{"compound": "solid solution of titanium in molybdenum at a temperature of 600 K", "method": "ML-DFT (r2SCAN)", "free energy of grain boundary segregation [eV]": -0.10}
{"compound": "solid solution of lead in ruthenium at a temperature of 500 K", "method": "ML-DFT (r2SCAN)", "free energy of grain boundary segregation [eV]": -1.02}
{"compound": "N in Al at 800 K", "method": "ML-DFT (r2SCAN)", "free energy of grain boundary segregation [eV]": -0.32}
{"compound": "solid solution of chlorine in aluminum at a temperature of 400 K", "method": "ML-DFT (r2SCAN)", "free energy of grain boundary segregation [eV]": -1.40}